Approximate values from a learned model for possibly hypothetical materials (not simulated directly).

ML-r2SCAN+rVV10 gives La21Sc3Pd7AuN8 (Pmm2) an estimated bandgap of 0.00 eV. ML-r2SCAN+rVV10 with HSE06 band edges predicts that a TiB2(10-11) [P6/mmm]/MgCN2(11-20) [R-3m] Schottky contact, lattice match 2 (remark: this method failed a lab check) has a Schottky barrier Φn of 2.25 eV. ML-r2SCAN with HSE06's shift gives amorphous Al67Ca21Si12 oxynitride with 28% N (remark: a learned potential made the glass; this method failed a lab check) an estimated band gap energy by the Tauc method of 4.77 eV. ML-r2SCAN+rVV10 with HSE06 band edges predicts that a Tc(10-10) [P63/mmc]/La2Hf2O7(110) [Fd-3m] Schottky contact (remark: this method failed a lab check) has a Schottky barrier Φn of 2.15 eV. ML-r2SCAN+rVV10 predicts that a film of GaSb(100) [F-43m] on SrTiO3(110) [Pm-3m], lattice match 2 (remark: this method failed a lab check) has a work of separation W_sep of 0.72 J m-2. ML-r2SCAN gives the (001) surface of Li7La7Te14WS2 (P-1) an E_vac − E_VBM of 4.63 eV. ML-HSE06, on the structure from r2SCAN predicts that Rb4ScB3O8 (Pccn) has an ion-clamped dielectric constant from the HSE06 hybrid functional of 2.54. ML-r2SCAN+rVV10 gives Rb2HfS4 (Pbca) a CBM effective mass of 2.31 m0. ML-r2SCAN+rVV10 with HSE06 band edges predicts that Ti on Nb's site in NbOF3 (Cmcm) (in the growth that favours it most) (remark: further charges may be stable) has a defect formation energy at mid-gap of 0.82 eV. ML-r2SCAN predicts that KNa7Pb2O7 (P21/c) (remark: without LO-TO splitting) has a highest-frequency Γ mode without LO–TO splitting of 555 cm^-1. ML-r2SCAN gives (Ta,Sm)Ox-inserted amorphous SiO2/HfO2 (inserted cations: 75% Ta, 25% Sm) (remark: a learned potential made the glass; this method failed a lab check; the HfO2 is largely crystalline) a threshold voltage shift of -0.194 V. ML-r2SCAN gives amorphous Ni27W55Zr18 (remark: a learned potential made the glass) a formation energy relative to the pure elements of 0.19 eV/atom. ML-r2SCAN+rVV10 predicts that Pb(111) on YF3(010) (β-YF3 structure) (remark: this method failed a lab check) has a work of separation W_sep of 0.26 J m-2. ML-r2SCAN with HSE06 band edges gives NbC on top of Si(001), with Au segregated at the interface (remark: this method failed a lab check) a Schottky barrier Φn of 0.45 eV. ML-HSE06 gives Pb4ZnTiNb2O12 (P2/m) an estimated bandgap of 3.12 eV. ML-r2SCAN predicts that Fe15GaW4 (P4/mmm) has a shear elastic modulus of 87 GPa.